Read every value below as a machine-learned estimate of what the stated method would give, not as a calculation or measurement. Some random noise has been added.

For TiN(001) on NiSi₂(110) (fluorite structure) with H impurities at 1.3e15 cm⁻² where the two meet (remark: not checked against measurements), the work of separation (relaxed, with the impurity staying on whichever surface gives the lower energy) at the ML-r²SCAN level of theory is 0.2 J/m^2.
If you need the work of separation (relaxed separated slabs minus the joined interface, per unit area, with the impurity on its preferred side) for the Ir(111)/ZnO(101̄0) (wurtzite structure) stack with 0.38 ML of Cl between the layers (remark: this method failed a lab check: a work of adhesion's change between two substrates), ML-r2SCAN+rVV10 gives 0.5 J/m^2.
For a complex of nitrogen at the oxygen position and a sulfur interstitial in wurtzite BeO, the pairing energy (energy released on pairing) for neutral pair from neutral constituents at the ML-HSE06 level of theory is 3.5 eV.
In the ML-r²SCAN description of Mg on a host lattice site at the junction of Na (bcc) and Ge(110) (remark: an idealized interface), the segregation energy per dopant atom is about -1.36 eV.
In this work, the interstitial detachment energy (cost of moving the added interstitial far from the cluster, all species neutral) for diamond cubic Si (Fd-3m) containing interstitial vanadium attached to a vacancy decorated with two Sb on adjacent substitutional sites at the ML-HSE06 level is 2.4 eV.
The relaxed film-substrate work of separation that ML-r²SCAN assigns to Cu(111) deposited over 5.7e14 atoms/cm² of O on TaN-terminated TaN(112̄1) (ε-TaN structure) (remark: not checked against measurements) is about 1.2 J/m^2.
For reference, the ML-HSE06 complex binding energy (neutral pair from neutral constituents, isolated defects minus complex) for In on Si's site next to interstitial Pd in diamond cubic Si (Fd-3m) is 1.1 eV.
